ScCo on β-Ga2O3(100); ML-r²SCAN with HSE06 band edges (remark: this method failed a lab check); n-type SBH: -0.01 eV
Rh2Si on GaSb(001); ML-r²SCAN with HSE06 band edges (remark: this method failed a lab check); n-type SBH: 0.41 eV
Al on F-terminated diamond(110); ML-r²SCAN with HSE06 band edges (remark: this method failed a lab check); n-type SBH: 0.75 eV
YH2 on InGaAs2(110); ML-r²SCAN with HSE06 band edges (remark: this method failed a lab check); n-type SBH: -0.22 eV
NbN contact to Si(100), with interfacial Cl; ML-r²SCAN with HSE06 band edges (remark: this method failed a lab check); n-type SBH: 0.63 eV
WB2 contact to ZnO(000-1); ML-r²SCAN with HSE06 band edges (remark: this method failed a lab check); n-type SBH: -0.23 eV
Sc5Sn3 contact to c-BN(110); ML-r²SCAN with HSE06 band edges (remark: this method failed a lab check); n-type SBH: 2.93 eV
TiB2 contact to ZnSe(001); ML-r²SCAN with HSE06 band edges (remark: this method failed a lab check); n-type SBH: 0.89 eV
BaSi6 contact to InGaP2(110); ML-r²SCAN with HSE06 band edges (remark: this method failed a lab check); n-type SBH: 0.82 eV
AuCu contact to SiGe(110); ML-r²SCAN with HSE06 band edges (remark: this method failed a lab check); n-type SBH: 0.77 eV
TiZn2 contact to GaN(10-10); ML-r²SCAN with HSE06 band edges (remark: this method failed a lab check); n-type SBH: 0.61 eV
Ti3Ir contact to AlGaN2(0001); ML-r²SCAN with HSE06 band edges (remark: this method failed a lab check); n-type SBH: 0.79 eV
Zr3In on ZnO(000-1); ML-r²SCAN with HSE06 band edges (remark: this method failed a lab check); n-type SBH: -0.13 eV
ZrGe contact to GaSb(100); ML-r²SCAN with HSE06 band edges (remark: this method failed a lab check); n-type SBH: 0.37 eV
Ti2Pd3 contact to In2AsP(001); ML-r²SCAN with HSE06 band edges (remark: this method failed a lab check); n-type SBH: -0.03 eV
VNi3 contact to ZnS(110); ML-r²SCAN with HSE06 band edges (remark: this method failed a lab check); n-type SBH: 1.25 eV
Nb2AlC contact to AlGaN2(0001); ML-r²SCAN with HSE06 band edges (remark: this method failed a lab check); n-type SBH: 1.63 eV
RhBi contact to O-terminated diamond(111); ML-r²SCAN with HSE06 band edges (remark: this method failed a lab check); n-type SBH: 4.06 eV
YNi contact to diamond(110); ML-r²SCAN with HSE06 band edges (remark: this method failed a lab check); n-type SBH: 4.19 eV
PtAl2 on AlGaN2(0001); ML-r²SCAN with HSE06 band edges (remark: this method failed a lab check); n-type SBH: 1.45 eV
TiGa3 contact to GaP(100); ML-r²SCAN with HSE06 band edges (remark: this method failed a lab check); n-type SBH: 1.11 eV
LaPd5 contact to 3C-SiC(100); ML-r²SCAN with HSE06 band edges (remark: this method failed a lab check); n-type SBH: 0.68 eV
La5Si3 on H-terminated diamond(001); ML-r²SCAN with HSE06 band edges (remark: this method failed a lab check); n-type SBH: 3.49 eV
CaAg contact to AlGaSb2(110); ML-r²SCAN with HSE06 band edges (remark: this method failed a lab check); n-type SBH: 0.26 eV